These calculated values have been blurred a little, so none is exact

baddeleyite-type hafnium dioxide, indium-hydrogen pair (In_Hf–H_i) | approximate HSE06 | binding energy (positive if they attract) (In_Hf(0) + H_i(+1) → In_Hf–H_i(+1)) 0.59 eV
alpha-gallium mononitride, carbon-lithium pair (C_N–Li_Ga) | approximate HSE06 (remark: C_N–Li_Ga(+5) can rearrange into a lower defect; C_N–Li_Ga(+5) may not be converged; C_N–Li_Ga(+3) can rearrange into a lower defect; C_N–Li_Ga can rearrange into a lower defect) | transition level above valence band (+5/+3) -0.24 eV
4H-carborundum in P63mc, boron-boron pair (B_Si–B_Si) | approximate HSE06 | transition level above valence band (-1/-2) 1.12 eV
gallia (Ga2O3) in C2/m, diffusion of gallium-site indium via gallium vacancies, β-phase, q = -3 | approximate HSE06 (remark: The r2SCAN search in the smaller supercell gave a path whose top lies 0.4 eV above this path's highest saddle in that same cell) | migration barrier (along [0 1 0]) 2.49 eV
aluminium oxide (Al2O3) in R-3c, Pt_i migration, corundum, q = 0 | approximate r²SCAN (remark: r2SCAN's barrier changed by +0.32 eV from the smaller supercell to the larger, so it may not be converged in the cell's size) | migration barrier (in all three dimensions) 0.59 eV
α-quartz silicon(IV) oxide, gallium-gallium pair (Ga_Si–Ga_Si) | approximate HSE06 | binding energy (positive if they attract) (Ga_Si(-1) + Ga_Si(0) → Ga_Si–Ga_Si(-1)) 0.64 eV
HfZrO4 in Pc, N on O's site next to Sc on Hf's site, an ordered alloy | approximate HSE06 | transition level above valence band (+3/+2) 1.18 eV
bixbyite yttrium(III) oxide, nitrogen-silicon pair (N_O–Si_Y) | approximate HSE06 (remark: N_O–Si_Y(+5) has rearranged away from the named sites; N_O–Si_Y(+5) may not be converged) | transition level below conduction band (+5/+4) 5.31 eV
AlN in P63mc, Sc migration by the vacancy mechanism, wurtzite, on Al's site, paired with a vacancy of Al, charge -3 | approximate r²SCAN | migration barrier (within the (0 0 1) plane) 2.54 eV
indium gallium zinc oxide (InGaZnO4) in P2/m, gallium-hydrogen pair (Ga_Zn–H_i), ordered alloy phase | approximate HSE06 | binding energy (positive if they attract) (between neutral defects) -0.62 eV
diamond cubic elemental silicon, boron-zinc pair (B_Si–Zn_Si) | approximate HSE06 | binding energy (positive if they attract) (Fermi level at mid-gap) -0.31 eV